Approximate values from a learned model for possibly hypothetical materials (not first-principles results).

Formula; Symmetry; Method; Predicted band gap [eV]
MnO₅₆Pt₁₅Sc₁₆; No. 166; ML-HSE06 hybrid DFT; 3.2